# Values estimated by a neural network for real and hypothetical materials (not first-principles results)

When C at the As position in In₃AsSe₆ in P1̄ is calculated with an ML model of the study of a defect (r²SCAN+rVV10, against HSE06's band edges) (remark: further charges may be stable), the defect formation energy at mid-gap under the most favorable growth conditions is 2.75 eV.
We ran ML-r²SCAN with HSE06 band edges on La at the Ce position in CeO₅Se in C2/c (in the growth limit that most favours this defect) (remark: further charges may be stable) and found that its formation energy (E_F = E_g/2) is 1.60 eV.
We ran ML-r²SCAN with HSE06 band edges on O at the N position in ordered In₀.₂₅Ga₀.₇₅N in Pmn2₁ (in the growth limit that most favours this defect) (remark: further charges may be stable) and found that its formation energy (E_F = E_g/2) is -0.11 eV.
We ran ML-r²SCAN with HSE06 band edges on interstitial H in SrVO2(SeO3)F in Pbca (in the growth that favours it most) (remark: further charges may be stable) and found that its formation energy (E_F = E_g/2) is 0.23 eV.